ML-HSEsol gives Al$_2$Ca$_4$Cd$_2$P$_2$S$_3$Se$_3$ (P$\bar{1}$, triclinic) an ε(0) of 12.3.

ML-r²SCANh predicts that As$_4$Mg$_2$SiSn (I$\bar{4}$, tetragonal) has an ε(0) of 10.9.

ML-r²SCAN and r²SCAN+rVV10 predicts that SrAl2Te2S2 (Cccm) has an ε(0) of 9.8.

ML-r²SCAN and r²SCAN+rVV10 gives strontium thioaluminate (SrAl$_2$S$_4$) (Cccm, orthorhombic) an ε(0) of 7.8.

ML-DFT (r2SCAN) predicts that Ag2CdSiSe2S2 (C2) has an ε(0) of 9.8.

ML-DFT (r2SCAN) predicts that Al2TeS4 (I4/m) has an ε(0) of 15.1.

ML-r²SCAN, with HSE06's ε∞ predicts that CaO$_{12}$Sn$_4$Sr$_3$ (R$\bar{3}$m, rhombohedral) has an ε(0) of 19.2.

ML-r²SCAN+U and HSE06 gives calcium metaniobate (CaNb$_2$O$_6$) (P4$_2$/mnm, tetragonal) an ε(0) of 74.

ML-r²SCAN and r²SCAN+rVV10 predicts that Rb$_3$Se$_5$ (P1, triclinic) has an ε(0) of 7.3.

ML-r²SCAN and r²SCAN+rVV10 gives CsRb$_2$SSe$_3$V (Cmc2$_1$, orthorhombic) an ε(0) of 6.8.

ML-DFT (r2SCAN) predicts that BaBi$_3$IO$_4$Se (C2/c, monoclinic) has an ε(0) of 28.4.

ML-r²SCAN and PBEsol+U predicts that Ag$_2$CaGeS$_4$ (P$\bar{4}$2m, tetragonal) has an ε(0) of 9.5.

ML-hybrid DFT (HSE06) predicts that Al$_4$O$_8$Si (C2/m, monoclinic) has an ε(0) of 8.3.

ML-r²SCAN and r²SCAN+rVV10 gives CrSe$_6$Tb$_3$ (Pnnm, orthorhombic) an ε(0) of 19.6.

ML-r²SCANh gives ErNd$_7$O$_{22}$Ta$_4$ (P4/mmm, tetragonal) an ε(0) of 24.5.

ML-r²SCAN+U, with HSE06's ε∞ predicts that Cu$_3$O$_{14}$V$_2$W$_2$ (P2$_1$/m, monoclinic) has an ε(0) of 12.0.